ML estimates (not simulated directly)

Calculations on AlP(110) on CaO(100) with ML-r²SCAN+rVV10 (remark: this method failed a lab check) yield a work of separation per unit area of 0.84 J/m2. With ML-r²SCAN+rVV10, we obtain for R-3m YOF(0001) on F-43m CdS(110) (remark: this method failed a lab check) a work of separation per unit area of 0.40 J/m2. Calculations on MoGe₂(101) on LuPO₄(100) with ML-r²SCAN+rVV10 (remark: this method failed a lab check) yield a work of separation per unit area of 0.80 J/m2. With ML-r²SCAN+rVV10, we obtain for CaSc₂O₄(001) on AlTi₄N₃(0001) (remark: this method failed a lab check) a work of separation per unit area of 2.41 J/m2. Calculations on SiS₂(010) on InGaSb₂(112) [zincblende (110)] with ML-r²SCAN+rVV10 (remark: this method failed a lab check) yield a work of separation per unit area of 0.14 J/m2. Calculations on HfGe₂(010) on monoclinic ZrO₂(110) with ML-r²SCAN+rVV10 (remark: this method failed a lab check) yield a work of separation per unit area of 1.65 J/m2. Calculations on Sr₂Nb₂O₇(010) on Sb₂Se₃(100) with ML-r²SCAN+rVV10 (remark: this method failed a lab check) yield a work of separation per unit area of 0.33 J/m2. With ML-r²SCAN+rVV10, we obtain for R3m GeTe(11-20) on P4/nmm PbIF(001) (remark: this method failed a lab check) a work of separation per unit area of 0.24 J/m2. With ML-r²SCAN+rVV10, we obtain for Xe(110) on KPrO₂(0001) (remark: this method failed a lab check) a work of separation per unit area of 0.12 J/m2. With ML-r²SCAN+rVV10, we obtain for Pm-3m PrCd(110) on P-3m1 ZrS2(0001) (remark: this method failed a lab check) a work of separation per unit area of 1.58 J/m2. Calculations on LaRh(010) on CaSe(100) with ML-r²SCAN+rVV10 (remark: this method failed a lab check) yield a work of separation per unit area of 0.72 J/m2. With ML-r²SCAN+rVV10, we obtain for Sn(100) on TbHg(100) (remark: this method failed a lab check) a work of separation per unit area of 2.46 J/m2. Calculations on P2/c InNbO4(010) on P63/mmc LiO(10-10) with ML-r²SCAN+rVV10 (remark: this method failed a lab check) yield a work of separation per unit area of 0.79 J/m2. Calculations on Pm-3m PdCu3(100) on Fm-3m BaTe(100) with ML-r²SCAN+rVV10 (remark: this method failed a lab check) yield a work of separation per unit area of 1.29 J/m2. With ML-r²SCAN+rVV10, we obtain for R-3m AgScO2(0001) on F-43m InAs(110) (remark: this method failed a lab check) a work of separation per unit area of 1.45 J/m2. Calculations on R-3 MnTiO3(10-14) on I4/m Ba2CaWO6(110) with ML-r²SCAN+rVV10 (remark: this method failed a lab check) yield a work of separation per unit area of 1.47 J/m2. Calculations on Al(100) on LiZn(110), coincidence cell 3 with ML-r²SCAN+rVV10 (remark: this method failed a lab check) yield a work of separation per unit area of 1.79 J/m2. Calculations on MnO(100) on WN(101̄0) with ML-r²SCAN+rVV10 (remark: this method failed a lab check) yield a work of separation per unit area of 1.89 J/m2. With ML-r²SCAN+rVV10, we obtain for BeTe(110) on BaI₂(100) (remark: this method failed a lab check) a work of separation per unit area of 0.27 J/m2. Calculations on ErSb(100) on MgF₂(101) with ML-r²SCAN+rVV10 (remark: this method failed a lab check) yield a work of separation per unit area of 0.69 J/m2. With ML-r²SCAN+rVV10, we obtain for Ag(111) on CoSi(100) (remark: this method failed a lab check) a work of separation per unit area of 2.26 J/m2. Calculations on MgAl₂O₄(110) on AgSbF₆(110) with ML-r²SCAN+rVV10 (remark: this method failed a lab check) yield a work of separation per unit area of 1.26 J/m2. With ML-r²SCAN+rVV10, we obtain for YMg(100) on Sb(0001) (remark: this method failed a lab check) a work of separation per unit area of 2.38 J/m2. With ML-r²SCAN+rVV10, we obtain for YbIn(110) on RbH(100) (remark: this method failed a lab check) a work of separation per unit area of 0.57 J/m2.